Estimated by a model fitted to DFT

When K migration by the vacancy mechanism in Al2O3 [R-3c] (corundum, on Al's site, paired with a vacancy of Al, charge -5) is calculated with ML-predicted r2SCAN meta-GGA, the migration barrier is 2.65 eV. We ran ML-HSE06 hybrid DFT on the complex formed by a substitutional Mg impurity at the C site and a substitutional vanadium impurity at the Si site in 4H-SiC [P6_3mc] (remark: shallow levels aren't counted) and found that its (+3/+2) charge transition level above the VBM is 0.06 eV.